{"formula": "tetragonal lutetium vanadate", "sg": "I41/a, tetragonal", "case": "Ge incorporated on the vanadium sublattice", "xc": "ML-HSE06", "remark": "further charges may be stable", "trap level Et − Ev (+1/0) [eV]": 0.56}
{"formula": "monoclinic Nb2Ca4O9", "sg": "P21/c, monoclinic", "case": "H at an interstitial site", "xc": "ML-DD-RSH-CAM", "remark": "further charges may be stable", "trap level Et − Ev (+1/0) [eV]": 5.20}
{"formula": "YVO4", "sg": "I41/a", "case": "S on O's site", "xc": "ML-r2SCAN with HSE06 band edges", "remark": "further charges may be stable", "trap level Et − Ev (+1/0) [eV]": 1.77}
{"formula": "AlBiS3", "sg": "Cmcm", "case": "interstitial Bi", "xc": "ML-r2SCAN+rVV10 with HSE06 band edges", "remark": "further charges may be stable", "trap level Et − Ev (+1/0) [eV]": 1.90}